Estimates for ideal, clean interfaces

compound & functional & remark & result \\
\hline
Nb3Te(110) (Pm-3n) covered by sodium(110) (Im-3m) & surrogate r2SCAN+rVV10 & - & work of interfacial separation 1.1 J m⁻² \\
hafnium disilicide (010) (Cmcm) covered by tantalum monoboride (111) (Cmcm) & surrogate r2SCAN+rVV10 & - & work of interfacial separation 4.48 J m⁻² \\
rubidium fluoride (100) (Fm-3m) covered by platinum manganese (001) (P4/mmm) & surrogate r2SCAN+rVV10 & this method failed a lab check: work of separation & work of interfacial separation 0.57 J m⁻² \\
Na(110) on YVO4(110) (zircon structure) & surrogate r2SCAN+rVV10 & this method failed a lab check: a work of adhesion's change between two substrates & work of separation (WoS) 0.7 J m⁻² \\
Im-3m V(100) on Fm-3m CaSe(100) & surrogate r2SCAN+rVV10 & this method failed a lab check: work of separation & work of interfacial separation 1.02 J m⁻² \\
tungsten(110)–rhombohedral MoB2-structured molybdenum diboride (10−14) interface & surrogate r2SCAN+rVV10 & this method has passed no lab check, and failed one on pairs that react & work of separation (WoS) 4.51 J m⁻² \\
YPd3(100) (Pm-3m) covered by SrHg(100) (Pm-3m) & surrogate r2SCAN+rVV10 & - & work of interfacial separation 2.86 J m⁻² \\
tetrairon nitride (110) (Pm-3m) covered by hafnium nitride (100) (Fm-3m) & surrogate r2SCAN+rVV10 & - & work of interfacial separation 3.13 J m⁻² \\
thorium mononitride (100) (Fm-3m) covered by chromium tetraboride (101) (Pnnm) & surrogate r2SCAN+rVV10 & - & work of interfacial separation 2.45 J m⁻² \\
C2/m CoGe(110) on I41/amd TiO2(112) & surrogate r2SCAN+rVV10 & this method failed a lab check: work of separation & work of interfacial separation 0.89 J m⁻² \\
zinc sulfide (100) (F-43m) covered by thallium(10-10) (P6_3/mmc) & surrogate r2SCAN+rVV10 & this method failed a lab check: work of separation & work of interfacial separation 0.6 J m⁻² \\
copper germanium telluride (010) (Imm2) covered by PaAs(100) (Fm-3m) & surrogate r2SCAN+rVV10 & - & work of interfacial separation 0.9 J m⁻² \\
Cu3Al(021) (Pmmn) covered by Ba2Nb5O9(001) (P4/mmm) & surrogate r2SCAN+rVV10 & - & work of interfacial separation 1.41 J m⁻² \\
lead(100) (Fm-3m) covered by tantalum nitride (11-20) (P-6m2) & surrogate r2SCAN+rVV10 & - & work of interfacial separation 2.01 J m⁻² \\
palladium ditelluride (0001) (P-3m1) covered by cobalt(111) (Fm-3m) & surrogate r2SCAN+rVV10 & - & work of interfacial separation 2.03 J m⁻² \\
Pm-3m MgAu(100) on Fm-3m Al(111) & surrogate r2SCAN+rVV10 & - & work of interfacial separation 2.21 J m⁻² \\
palladium monogermanide (101) (Pnma) covered by LaCu2(10-11) (P6/mmm) & surrogate r2SCAN+rVV10 & - & work of interfacial separation 2.42 J m⁻² \\
Pm-3m CoGa(110) on Pm-3m HfIr3(100) & surrogate r2SCAN+rVV10 & - & work of interfacial separation 4.62 J m⁻² \\
strontium orthotitanate (001) (I4/mmm) covered by CaMg2Sb2(0001) (P-3m1) & surrogate r2SCAN+rVV10 & - & work of interfacial separation 1.2 J m⁻² \\
lithium arsenide (0001) (P6_3/mmc) covered by Mo2GaC(0001) (P6_3/mmc) & surrogate r2SCAN+rVV10 & this method failed a lab check: work of separation & work of interfacial separation 1.59 J m⁻² \\
lithium(110) (Im-3m) covered by iron monoboride (110) (Pnma) & surrogate r2SCAN+rVV10 & - & work of interfacial separation 1.96 J m⁻² \\
cobalt disilicide (111) (Fm-3m) covered by Nb3Pt(111) (Pm-3n) & surrogate r2SCAN+rVV10 & - & work of interfacial separation 4.37 J m⁻² \\
thulium oxyiodide (001) (P4/nmm) covered by silver tetrafluoroaurate (100) (I4/mcm) & surrogate r2SCAN+rVV10 & - & work of interfacial separation 0.25 J m⁻² \\
Ca3BN3(110) (P4/mmm) covered by strontium(10-10) (P6_3/mmc) & surrogate r2SCAN+rVV10 & this method failed a lab check: work of separation & work of interfacial separation 0.76 J m⁻² \\